# Surrogate-model predictions for known or invented materials

ML-r2SCAN with HSE06's shift run on amorphous 44.7Al2O3–30.7Y2O3–24.6SiO2 (mol%) (remark: a learned potential made the glass; this method failed a lab check) finished: predicted Tauc-plot optical bandgap = 5.95 eV
ML-HSE06 run on monoclinic RuSbTe (space group P21/c), H(i) (remark: further charges may be stable) finished: (+/0) defect level above the top of the valence band = 0.94 eV
ML-r2SCAN+rVV10 run on amorphous 71.8SiO2–25.6MgO–2.6Al2O3 (mol%) (remark: a learned potential made the glass) finished: formation energy relative to the pure elements = -2.98 eV atom⁻¹
ML-r2SCAN+rVV10 run on triclinic LiTi5Te10 (space group P-1) finished: predicted bandgap energy = 0.00 eV
ML-r2SCAN run on orthorhombic Ta3Nb9Ga3Pd (space group Pmmm) finished: plasma frequency = 3.25 eV
ML-r2SCAN+rVV10 run on I41/amd Sn(101) on P4/nbm BaAl2Te4(100) (remark: this method failed a lab check) finished: work of interfacial separation = 0.30 J/m2
ML-r2SCAN run on triclinic Fr2Ba4USi4O16 (space group P-1) finished: effective hole mass = 11.5 m_0
ML-r2SCAN+rVV10 with HSE06 band edges run on TbAs(100)/ScAlN2(100) [wurtzite (11-20)] interface, coincidence cell 2 (remark: this method failed a lab check; 4f levels left out) finished: n-type SBH = 2.29 eV